According to ML-r2SCAN+rVV10 with HSE06 band edges, F-43m InSb(100) on R-3m CuGaO2(01-12) has a VBO (InSb − CuGaO₂) of 1.7 eV.
At the ML-r2SCAN+rVV10 with HSE06 band edges level, trigonal BaMg₂As₂(0001) covered by cubic aluminum arsenide (110) shows a VBO (AlAs − BaMg₂As₂) of -0.1 eV.